Estimates, from a fitted model

# ML-estimated hardness [GPa]; ML-estimated enthalpy of formation ΔH_f [eV/atom]; ML-estimated atomic volume [Å³]
HfCrTi 4.39 -0.06 17.10
TiMoPtC$_{3}$ 14.5 -0.32 10.66
Nb$_{6}$MoPt$_{3}$ 8.2 -0.41 16.77
Ce4RhMg 1.55 -0.36 28.5
Mo$_{0.85}$W$_{0.15}$O$_{3}$ 4.68 -1.97 13.41
Lu$_{3}$Fe$_{5}$O$_{12}$ 11.8 -2.56 11.62
MnZnAu 2.21 -0.23 15.83
CsHo$_{2}$Ag$_{3}$S$_{5}$ 1.67 -1.37 23.6
Rh$_{1.52}$Cr$_{0.48}$FeGe 5.4 -0.38 13.32
Ti0.5V0.5C 32.8 -0.77 9.72
HfBMoRh 11.8 -0.68 13.74
Nb$_{2}$SnSb 3.90 -0.32 20.3
Gd$_{0.99}$Sm$_{0.01}$N 11.8 -1.77 15.50
Ta0.07SiCo0.93 [Fm-3m] 12.4 -0.49 11.50
Ca$_{5}$Al$_{2}$Si$_{2}$N$_{8}$ 11.7 -1.43 12.86
Gd$_{2}$Co$_{2}$Pd$_{4}$Si 5.3 -0.72 16.46
Lu$_{3}$Ga$_{4.5}$Al$_{0.5}$O$_{12}$ 14.4 -2.98 11.35
Rb$_{5}$SnP$_{3}$ 1.53 -0.51 35.0
Gd$_{5}$Mg$_{5}$Ga$_{12}$Fe$_{4}$Si$_{6}$ 5.3 -0.46 17.61
TaPtWV 8.0 -0.31 15.46
Zn$_{0.71}$Ca$_{0.29}$O 4.65 -2.20 13.08
Cs$_{0.8}$Rb$_{0.2}$ 0.192 -0.07 107.0
BaZn$_{0.96}$O$_{0.04}$Ge 2.94 -0.58 27.5
Zr$_{0.3}$W$_{0.7}$C 21.0 -0.39 10.88